Predictions of a model fitted to DFT for real and hypothetical materials (not calculations).

β-Ga2O3(001)–MgAu interface by ML-r2SCAN → interface energy -1.62 J/m²
glassy Sn-Sb (10 at.% Sb, balance Sn) by ML-r²SCAN+rVV10 (remark: a learned potential made the glass) → formation energy 0.12 eV/atom
BiTaF8 in P422 by ML-r²SCAN+rVV10 → predicted band gap 5.24 eV
zirconium in P6_3/mmc, dilute solid solution of gallium by ML-r2SCAN → heat of solution from its element -0.88 eV